Values estimated by a neural network for known or invented materials:

B₄O₅F₂ [C2/m], temperature: 300 K by ML-DFT (r2SCAN) -> median speed (heat carriers) 3.64 km/s
Ag₂CuF₄ [Cmce], temperature: 300 K by ML-DFT (r2SCAN) -> median speed (heat carriers) 1.55 km/s
GeAs₂O₄ [P2₁/c], temperature: 300 K by ML-DFT (r2SCAN) -> median speed (heat carriers) 1.72 km/s
CuY₄O₇ [Cmcm], temperature: 300 K by ML-DFT (r2SCAN) -> median speed (heat carriers) 3.32 km/s
Li2OsCl4 [Pbam], at 300 K by ML-r2SCAN+U -> median speed (heat carriers) 1.98 km/s
Na2HfO3 [R-3], at 300 K by ML-DFT (r2SCAN) -> median speed (heat carriers) 3.01 km/s
Ti2O(TaO4)2 [C2/m], at 300 K by ML-DFT (r2SCAN) -> median speed (heat carriers) 3.03 km/s
K2NbAgTe6S7 [Fdd2], at 300 K by ML-r2SCAN+rVV10 -> median speed (heat carriers) 1.199 km/s
SrCo₂(AsO₄)₂ [P-1], temperature: 300 K by ML-r2SCAN+U -> median speed (heat carriers) 2.38 km/s
BaNiPCSe₆ [C2/m], temperature: 300 K by ML-r2SCAN+rVV10 -> median speed (heat carriers) 1.57 km/s
Ba₃Al₆SnGe₂S₁₈ [P6₃/mmc], temperature: 300 K by ML-DFT (r2SCAN) -> median speed (heat carriers) 2.20 km/s
PBiV₂O₈ [I-4m2], temperature: 300 K by ML-DFT (r2SCAN) -> median speed (heat carriers) 2.62 km/s
FeZr₂O₅ [Cmcm], temperature: 300 K by ML-r2SCAN+U -> median speed (heat carriers) 3.28 km/s
Y₃FeO₆ [Cmc2₁], temperature: 300 K by ML-r2SCAN+U -> median speed (heat carriers) 3.38 km/s
Zn3CdSn4Sb4P4 [Pm], at 300 K by ML-r2SCAN+rVV10 -> median speed (heat carriers) 2.02 km/s
Rb₂Ti(IO₃)₆ [R-3], temperature: 300 K by ML-DFT (r2SCAN) -> median speed (heat carriers) 1.86 km/s